Surrogate-model predictions

Formula & Functional & Remark & Work of separation [J/m²] \\
\hline
Fd-3m HfMo2(100) on Cmc21 Ca3Ti2O7(100) & surrogate r2SCAN+rVV10 & this method failed a lab check: work of separation & 2.3 \\
hexagonal GaN(11-20) deposited on trigonal CaSb$_{2}$O$_{6}$(10-12) & surrogate r2SCAN+rVV10 & - & 1.8 \\
Mo(110) on TiSi2(001) (C54 structure) & surrogate r2SCAN+rVV10 & this method has passed no lab check, and failed one on pairs that react & 4.5 \\
Pd(111)/Si-terminated CoSi(111) stack & surrogate r2SCAN+rVV10 & this method has passed no lab check, and failed one on pairs that react & 4 \\
P3121 IrGe4(10-11) on P63/mmc Sm(0001) & surrogate r2SCAN+rVV10 & - & 3 \\
hexagonal WN(0001) deposited on orthorhombic NiGe(001) & surrogate r2SCAN+rVV10 & - & 3.8 \\
tetragonal Sn(110) deposited on cubic Na$_{2}$S(110) & surrogate r2SCAN+rVV10 & this method failed a lab check: work of separation & 0.5 \\
B2 TbZn(100) deposited on cubic Laves phase MgCu$_{2}$(111) & surrogate r2SCAN+rVV10 & - & 2.9 \\
F-43m CdTe(111)B on Fm-3m K2Pt(111) & surrogate r2SCAN+rVV10 & - & 0.8 \\
cubic YPo(100) deposited on tetragonal NbP(101) & surrogate r2SCAN+rVV10 & - & 2.5 \\
hexagonal Cd(10-10) deposited on β-DyH$_{2}$(110) & surrogate r2SCAN+rVV10 & - & 1.2 \\
cubic FeSi(110) deposited on hexagonal BN(0001) & surrogate r2SCAN+rVV10 & - & 0.4 \\
cubic ZrRu(110) deposited on cubic Rb$_{2}$Se(110) & surrogate r2SCAN+rVV10 & this method failed a lab check: work of separation & 1 \\
Fm-3m GeTe(100) on P41212 TeO2(101) & surrogate r2SCAN+rVV10 & - & 0.4 \\
orthorhombic YGe(111) deposited on face-centered cubic Al(111) & surrogate r2SCAN+rVV10 & - & 1.6 \\
trigonal Sc$_{2}$C(10-10) deposited on cubic Nb$_{3}$Pt(110) & surrogate r2SCAN+rVV10 & - & 3.5 \\
Na(110) on SrMoO4(112) (scheelite structure) & surrogate r2SCAN+rVV10 & this method failed a lab check: a work of adhesion's change between two substrates & 0.7 \\
Os(0001)/OsO$_{2}$(101) stack & surrogate r2SCAN+rVV10 & this method has passed no lab check, and failed one on pairs that react & 3.2 \\
Mn5Si3-type Ti$_{5}$Si$_{3}$(0001) deposited on rhombohedral As(0001) & surrogate r2SCAN+rVV10 & - & 2.3 \\
P4/mmm FePt(101) on Pm-3m HoRh(111) & surrogate r2SCAN+rVV10 & - & 3.4 \\
tetragonal MnAl(001) deposited on cubic Fe$_{3}$O$_{4}$(100) & surrogate r2SCAN+rVV10 & - & 3 \\
monoclinic NbSb$_{2}$(001) deposited on cubic LaAlO$_{3}$(110) & surrogate r2SCAN+rVV10 & this method failed a lab check: work of separation & 2 \\
hexagonal YGa$_{2}$(0001) deposited on β-Co(111) & surrogate r2SCAN+rVV10 & - & 3.2 \\
cubic GaAs(111)B deposited on rhombohedral NaYS$_{2}$(0001) & surrogate r2SCAN+rVV10 & - & 0.8 \\
tetragonal Zr$_{3}$Ge(100) deposited on cubic TaIr$_{3}$(100) & surrogate r2SCAN+rVV10 & - & 5.1 \\
P-3m1 CaMg2As2(10-11) on C2/c PrNbO4(22-1) & surrogate r2SCAN+rVV10 & - & 0.8 \\
tetragonal Ta$_{2}$Si(112) deposited on cubic BAs(110) & surrogate r2SCAN+rVV10 & this method failed a lab check: work of separation & 2.8 \\
tetragonal PdHg(111) deposited on CaCu5-type ThIr$_{5}$(10-10) & surrogate r2SCAN+rVV10 & - & 3 \\
tetragonal PaAs$_{2}$(001) deposited on trigonal HfTe$_{2}$(0001) & surrogate r2SCAN+rVV10 & - & 0.4 \\
cubic HoTe(100) deposited on tetragonal Ta$_{2}$B(211) & surrogate r2SCAN+rVV10 & - & 2.2 \\
tetragonal TiAlN$_{2}$(110) [rock salt (100)] deposited on tetragonal MnPd(101) & surrogate r2SCAN+rVV10 & - & 1.8 \\
Cmcm Nb2B3(010) on Fm-3m Li2S(111) & surrogate r2SCAN+rVV10 & this method failed a lab check: work of separation & 1.4 \\